# ML estimates for possibly hypothetical materials

Task: estimate the ML-r2SCAN+rVV10 result for Au$_{2}$GaBS$_{4}$ in I$\bar{4}$.
Answer: electron effective mass 0.164 m_e

Q: What does ML-r2SCAN+rVV10 with HSE06 band edges give for Pr on Hg's site in MgHgTeSe in R3m (in the growth that favours it most) (remark: further charges may be stable)?
A: The formation energy with Fermi level in mid gap is 1.58 eV.